# Predictions of a model fitted to DFT for known or invented materials (not calculations)

ML-r²SCAN+rVV10 predicts that RbNaBaCl4 in P2_1/m, #11 has a formation energy of -2.5 eV per atom.
ML-r²SCAN+U gives Ru2Be4O5 in C2 a formation energy of -2.2 eV per atom.
ML-r2SCAN gives Ta2GeAl3 in P63/mmc a formation energy of -0.2 eV per atom.
ML-r2SCAN gives TiNbRh2 in Amm2 a formation energy of -0.6 eV per atom.